Estimates, from a fitted model

Table. ML-estimated heat of formation [eV/atom].
Tb3Y3Sc2O12, -3.91
NaZr2CuCl11, -1.80
Cs4Y2Mo3, 0.17
Ge3Zn4 [C2/m], -0.01
Rb8Sn2PbS8, -1.14
GeO, -1.41
Br3Se4, -0.17
Rb2Zn6O7, -1.74